Machine-learning estimates for known or invented materials (not first-principles results)

compound  symmetry  case  functional  remark  result
AlGaN2(10-10) covered by V3Pd  -  -  ML-r2SCAN with HSE06 band edges  this method failed a lab check  Schottky barrier Φ_n 1.60 eV
Sr2ZnSi  Amm2  (100) surface  an ML model of the study of adsorption in HSE06+D4 (starting from r2SCAN's structures)  -  energy of adsorption of H2O from the D4-corrected HSE06 hybrid functional -0.86 eV
melt-quenched amorphous S42As25Ge17Se16  -  -  ML-HSE06  a learned potential made the glass  estimated E_g (without band tails) 2.60 eV
Th2Rh12S7  P-3  (3-2-11) face  ML-r2SCAN  -  WF 4.43 eV